Formula & Space group & Theory & Result \\
\hline
InScBa2S6 & Fm-3m & ML-r²SCAN & universal anisotropy index 0.40 \\
YNa2F5 & Cmcm & ML-r²SCAN shifted to the HSE06 gap & efficiency of an ideal solar cell 0.5 μm thick by direct absorption 0.0 % \\